Compound; Symmetry; Method; Incompressibility [GPa]
monoclinic NaAl₂Bi₂; C2/m; ML-r2SCAN+rVV10; 29.8